Estimated by a model fitted to DFT

surrogate r²SCAN+rVV10 gives a film of Nb$_{3}$Ge(111) on Mg(10-10) a work of separation of 2.19 J/m².
surrogate r²SCAN+rVV10 predicts that a film of Pd$_{3}$S(001) on ThTe(110) has a work of separation of 3.33 J/m².